Machine-learning estimates, not calculations

- monoclinic HfO2 (P21/c, monoclinic), complex of a P dopant on a Hf site and a Sn dopant on a Hf site (P_{Hf}–Sn_{Hf}): ML-predicted HSE pair binding energy for P_{Hf}[3−] + Sn_{Hf}[2−] → (P_{Hf}-Sn_{Hf})[5−] (> 0 is attractive) -0.45 eV
- diamond cubic Si, complex of a substitutional B impurity and a substitutional Ga impurity (B_{Si}–Ga_{Si}): surrogate HSE pair binding energy for B_{Si}[−] + Ga_{Si}[−] → (B_{Si}-Ga_{Si})[2−] (> 0 is attractive) -0.45 eV
- monoclinic Ga2O3, complex of a Ti dopant on a Ga site and Cr in an interstitial position (Ti_{Ga}–Cr_{i}): ML-predicted HSE pair binding energy for neutral defects (> 0 is attractive) 0.12 eV
- alpha-Al2O3 (R-3c, rhombohedral), complex of a Be dopant on an Al site and a Nb dopant on an Al site (Be_{Al}–Nb_{Al}): estimated HSE pair binding energy for Be_{Al}[−] + Nb_{Al}[+] → (Be_{Al}-Nb_{Al})[0] (> 0 is attractive) 0.75 eV
- zinc-blende SiC, complex of an As dopant on a Si site and a Pt dopant on a Si site (As_{Si}–Pt_{Si}): ML-predicted HSE pair binding energy for As_{Si}[+] + Pt_{Si}[2−] → (As_{Si}-Pt_{Si})[−] (> 0 is attractive) 0.77 eV